Surrogate-model predictions

* trigonal CaMg₂As₂(0001) grown on rhombohedral YOF(0001): ML-r²SCAN+rVV10 interfacial work of separation 0.5 J/m²
* tetragonal MnPd(101) grown on cubic V₃Ge(110): ML-r²SCAN+rVV10 interfacial work of separation 4.6 J/m²
* tetragonal TiAl(001) grown on cubic ScPd₃(111): ML-r²SCAN+rVV10 interfacial work of separation 4.1 J/m²
* hexagonal MoS₂(0001) grown on cubic Cs₂SnCl₆(111): ML-r²SCAN+rVV10 interfacial work of separation 0.2 J/m²
* bcc V(110) grown on tetragonal BaSe₃(100): ML-r²SCAN+rVV10 (remark: this method failed a lab check: work of separation) interfacial work of separation 3.6 J/m²
* tetragonal WSi₂(001) grown on fcc Ag(110): ML-r²SCAN+rVV10 interfacial work of separation 2.3 J/m²
* monoclinic BiSe₂(100) grown on hexagonal SrAs(10-10): ML-r²SCAN+rVV10 interfacial work of separation 1.2 J/m²
* hexagonal Hf₅Al₃N(0001) grown on rhombohedral Sr₂NI(0001): ML-r²SCAN+rVV10 (remark: this method failed a lab check: work of separation) interfacial work of separation 0.6 J/m²
* cubic Nb₃Sn(110) grown on L12 HfIr₃(110): ML-r²SCAN+rVV10 interfacial work of separation 6.4 J/m²
* monoclinic Pt₅Se₄(001) grown on cubic RbCaF₃(100): ML-r²SCAN+rVV10 (remark: this method failed a lab check: work of separation) interfacial work of separation 0.4 J/m²
* I4/mmm Y2BiO2(001) on I4mm Pb2ZrTiO6(100) [perovskite (110)]: ML-r²SCAN+rVV10 (remark: this method failed a lab check: work of separation) interfacial work of separation 2.4 J/m²
* cubic Nb₃Ge(110) grown on columbite CaNb₂O₆(010): ML-r²SCAN+rVV10 (remark: this method failed a lab check: work of separation) interfacial work of separation 1.9 J/m²